Estimates from a network trained on simulations for materials that may not exist (not calculations)

[an ML model of a learned potential] amorphous As75Al16La9 oxide: density = 3.71 g/cm³
[an ML model of a learned potential] melt-quenched amorphous Si₀.₉₃Ti₀.₀₇O₁.₄₁N₀.₄: density = 2.48 g/cm³
[an ML model of a learned potential] amorphous Ge32Si12Sb15S32Se9: density = 3.70 g/cm³
[an ML model of a learned potential] melt-quenched amorphous Si₀.₆₂Sc₀.₃₄Y₀.₀₄O₁.₆₅N₀.₁₁: density = 2.87 g/cm³